KMgMoCl6 (P-31c) | ML-r2SCAN+U+rVV10 | formation energy per atom -1.79 eV per atom
fcc Cu(111) on top of β-SiB3(100) | ML-r2SCAN+rVV10 with HSE06 band edges (remark: this method failed a lab check) | electron Schottky barrier 1.04 eV
OS3Zn4 (Pmn21), at a temperature of 300 K | ML-r2SCAN | isotopically pure κ_ph 17.4 W/(m K)
AgAlInY (P63/mmc) | ML-r2SCAN | B_0 79 GPa
R-3m NaHoS2(0001) on Pca21 HfO2(110) | ML-r2SCAN+rVV10 with HSE06 band edges (remark: 4f levels left out) | barrier height for holes going from NaHoS2 to HfO2 1.73 eV
Au2Ni7O18PoTe2 (Cm), Au vacancy hopping, ion charge: 2, path: the easiest | ML-r2SCAN on a learned potential's paths | diffusion barrier 1.32 eV
Au5Ga2Mg8P8Zn4 (Cc) | ML-r2SCAN, from the Fermi surface | average plasma frequency 2.44 eV
MgNi2O12Rh6 (R-3), neutral V_Ni defect, Ni-rich | ML-r2SCAN | defect formation enthalpy ΔH_f 2.22 eV
amorphous TaGaO4 on GaN | ML-r2SCAN with hybrid band edges (remark: a learned potential made the glass; this method failed a lab check) | electron barrier height 1.58 eV
junction between ZnCdTe (Zn content 43.75%) and Zn0.625Mg0.375Se0.75Te0.25, strained to CdS (001) | ML-HSE06 + spin-orbit coupling (remark: this method failed a lab check) | barrier height for holes going from Zn0.4375Cd0.5625Te to Zn0.625Mg0.375Se0.75Te0.25 1.04 eV
glassy Sn13Te87 | ML-r2SCAN+rVV10 (remark: a learned potential made the glass) | density (d) 5.92 g/cm^3
Nb3GaN6 (Cmc21), neutral N vacancy, N-rich | ML-r2SCAN | defect formation enthalpy ΔH_f 1.33 eV
cubic GaAs(100) covered by rhombohedral RbLaSe2(10-14) | ML-r2SCAN+rVV10 (remark: this method failed a lab check) | interfacial work of separation 0.70 J m-2
Al4IrTh3Zr12 (P-62m) | ML-r2SCAN | B_0 96 GPa
Ti5NbIn2 (I4/mmm) | ML-r2SCAN | formation energy per atom -0.15 eV per atom
La2MoTe6O18 (P3c1) | ML-r2SCAN+rVV10 | electron band mass 5.4 m0
cubic InP(110) covered by orthorhombic Ag2GeS3(100) | ML-r2SCAN+rVV10 (remark: this method failed a lab check) | interfacial work of separation 0.48 J m-2
NSbSr4Te (Cmcm) | ML-HSE06 | estimated electronic band gap 1.28 eV
crystalline Zr3Hf on amorphous HfSiO4 | ML-r2SCAN (remark: a learned potential made the glass) | unrelaxed W_ad 3.15 J m-2
AsBSn2 (I-42d), As vacancy hopping, path: the easiest | ML-r2SCAN on a learned potential's paths | diffusion barrier 2.17 eV
CoAsS4 bilayer | ML-r2SCAN+rVV10 (remark: this method failed a lab check) | work of adhesion 0.290 J m-2
Bi2O10Se3 (C2/c), Pb_Bi defect | an ML model of the study of a defect (r2SCAN, against HSE06's band edges) (remark: further charges may be stable) | defect formation energy (DFE) with E_F at the center of the band gap, under defect-favoring growth conditions 0.06 eV
monolayer SnSe on ZrSiSe | ML-r2SCAN+rVV10 | work per unit area to rigidly separate the interface 0.38 J m-2
RuO2 on Si(111) | ML-r2SCAN with HSE06 band edges (remark: this method failed a lab check) | electron Schottky barrier 0.42 eV
fcc Pd(100) on top of trigonal BaMg2P2(10-11), coincidence cell 3 | ML-r2SCAN+rVV10 with HSE06 band edges (remark: this method failed a lab check) | electron Schottky barrier 0.43 eV
Ag2AlMg4 (R-3m) | ML-r2SCAN | shear modulus μ 24.0 GPa
Co(0001) on polar orthorhombic hafnia-type HfO2(210) | ML-r2SCAN+rVV10 with HSE06 band edges | electron Schottky barrier 2.66 eV
amorphous SiO2/HfO2 stack with an oxide layer whose cations are 75% molybdenum and 25% magnesium | ML-r2SCAN (remark: a learned potential made the glass; this method failed a lab check; the HfO2 is largely crystalline) | gate threshold voltage shift -0.246 V
amorphous Ge20Ga16Si12Bi52 | ML-r2SCAN+rVV10 (remark: a learned potential made the glass) | formation energy E_f 0.15 eV per atom
Co3Cs2F18FeMnNa (P-1) | ML-r2SCAN+U | formation energy per atom -2.65 eV per atom
C15H19N(0 1 -1) surface (P-1) | ML-r2SCAN | IP 4.78 eV
junction between LaAl0.75Sc0.25O3 and La0.5Bi0.5ScO3, strained to NaTaO3 (001) | an ML model of a dielectric-dependent hybrid + spin-orbit coupling (remark: this method failed a lab check) | barrier height for holes going from LaAl0.75Sc0.25O3 to La0.5Bi0.5ScO3 -0.99 eV